Estimated by a model fitted to DFT

compound  case  functional  remark  energy of the +4/+3 transition above the valence band top [eV]
monoclinic HfO2  molybdenum at a hafnium site next to a copper interstitial  ML-HSE06  shallow levels aren't counted  1.73